# Output of a DFT surrogate for real and hypothetical materials

crystal & symmetry & system & functional & remark & result \\
\hline
Mo (111)/monolayer SnSe2 contact & - & - & ML-r²SCAN+rVV10 with HSE06 band edges & this method failed a lab check & electron Schottky barrier 0.3 eV \\
SrMn2O5(001) surface & Pmmn, orthorhombic & - & ML-r²SCAN & - & E_vac − E_VBM 3.9 eV \\
MgSi2O5 & P-1, triclinic & - & ML-r²SCAN & - & electronic contribution to the dielectric constant 2.8 \\
Hf3Zn3C(110) surface & Fd-3m, cubic & - & ML-r²SCAN & - & work function φ 3.7 eV \\
LuHf2NbPd4O15(-112) surface & P1, triclinic & - & ML-r²SCAN+rVV10 & - & E_vac − E_VBM 6.2 eV \\
Ba3NiTa2O9 (barium nickel tantalate) & P-3m1, trigonal & at 300 K & ML-r²SCAN+U & - & isotopically pure lattice thermal conductivity 6 W m⁻¹ K⁻¹ \\
MgBaO2 & P3m1 & Ni on Ba's site & ML-r²SCAN with HSE06 band edges & further charges may be stable & (+1/0) thermodynamic transition level above the valence band edge 1.3 eV \\
Sr4Ge2Pt & R-3m, rhombohedral & - & ML-r²SCAN & - & bulk modulus 36 GPa \\
a-Si23Te35S42 & - & - & an ML model of a learned potential & - & mass density 3.1 g/cm3 \\
SrGeN2 & P21/c, monoclinic & native N interstitial & ML-HSE & further charges may be stable & (0/-1) thermodynamic transition level above the valence band edge 1.9 eV \\
Ba3RhIn2(310) surface & C2/c, monoclinic & - & ML-r²SCAN & - & γ_surf 0.5 J m⁻² \\
amorphous Sb17In22Se61 & - & - & ML-r²SCAN+rVV10 & a learned potential made the glass & energy of formation ΔEf -0.4 eV per atom \\
Pb2Ta2O7 (lead pyrotantalate) & P2/c, monoclinic & (010) surface plane & ML-r²SCAN & - & E_vac − E_VBM 5.4 eV \\
GaN (0001) contacted by TiB2 & - & - & ML-r²SCAN with HSE06 band edges & this method failed a lab check & electron Schottky barrier 1.4 eV \\
wurtzite-stannite copper zinc silicon selenide & - & P dopant on a Si site & ML-HSE & further charges may be stable & (0/-1) thermodynamic transition level above the valence band edge 1.2 eV \\
tetragonal CuInSe2 (101) on tetragonal CuAl2 (101) & - & - & ML-r²SCAN+rVV10 & this method failed a lab check & ideal work of separation 1.3 J m⁻² \\
Fe91Hf2B7 amorphous alloy & - & - & ML-r²SCAN & a learned potential made the glass & mass density 7.8 g/cm3 \\
KZn2(BSe3)Cl2 & R32, rhombohedral & - & ML-r²SCAN & - & low-frequency dielectric constant 6.0 \\
Cs4PbNp3O12 & P-1, triclinic & - & ML-r²SCAN & - & hole effective mass mh* 27 m_0 \\
Rh12Ir2Sr7(0001) surface & R-3, rhombohedral & - & ML-r²SCAN & - & work function φ 2.3 eV \\
amorphous SiO2/HfO2 stack with an oxide layer whose cations are 50% cerium and 50% lanthanum & - & - & ML-r²SCAN & a learned potential made the glass; this method failed a lab check; the HfO2 is largely crystalline & threshold voltage shift -0.54 V \\
BaCuSiTe3 & Pc & - & ML-r²SCAN & - & ε_elec from r2SCAN 7.6 \\
a-(Y2O3)0.4(HfO2)0.329(GeO2)0.243(Ta2O5)0.029 & - & - & ML-r²SCAN+rVV10 & a learned potential made the glass & Young's modulus (Y) 116 GPa \\
Rb4PrHf2H15 & Ama2, orthorhombic & - & ML-HSE & 4f levels left out & estimated VBM–CBM gap 3.4 eV \\